compound  space group  system  theory  remark  result
Ag4CdSi2S7  Cc  F on S's site, in the growth that favours it most  ML-r2SCAN with HSE06 band edges  further charges may be stable  defect formation enthalpy with the Fermi energy at midgap 1.01 eV
Mg₂ZnSe₂S  #10  Mg-on-Zn antisite, in the growth regime where the defect forms most readily  ML-r2SCAN+rVV10 with HSE06 band edges  further charges may be stable  defect formation enthalpy with the Fermi energy at midgap 0.12 eV
InAl7As8  F-43m  interstitial As, in the growth that favours it most  ML-r2SCAN with HSE06 band edges  further charges may be stable  defect formation enthalpy with the Fermi energy at midgap 3.30 eV
BaAuScTe₃  #62  Sc vacancy, in the growth regime where the defect forms most readily  ML-r2SCAN with HSE06 band edges  further charges may be stable  defect formation enthalpy with the Fermi energy at midgap 0.64 eV
Ag₃SbS₄  #5  Ag vacancy, in the growth regime where the defect forms most readily  ML-r2SCAN+rVV10 with HSE06 band edges  further charges may be stable  defect formation enthalpy with the Fermi energy at midgap 0.46 eV
GaAl3Sb4  P-43m  Si on Al's site, in the growth that favours it most  ML-r2SCAN+rVV10 with HSE06 band edges  further charges may be stable  defect formation enthalpy with the Fermi energy at midgap 0.64 eV
wurtzite-derived Zn₃MoN₄  -  Nd replacing Mo  an ML model of the study of a defect (r2SCAN, against HSE06's band edges, with one trapped carrier's self-interaction removed)  further charges may be stable  ΔH_f of the defect at E_F = E_VBM + E_g/2 in its most favorable growth limit 4.81 eV
Cs₄MgBi₂  #166  Cs vacancy, in the growth regime where the defect forms most readily  ML-r2SCAN with HSE06 band edges  further charges may be stable  defect formation enthalpy with the Fermi energy at midgap 0.84 eV